AlP–Al$_{x}$Ga$_{1-x}$P (x = 0.125) heterointerface, (001) orientation, at the in-plane lattice constant of Al$_{0.5625}$Ga$_{0.4375}$P
functional: ML-HSE06 with spin–orbit coupling
estimated second layer's gap: 2.22 eV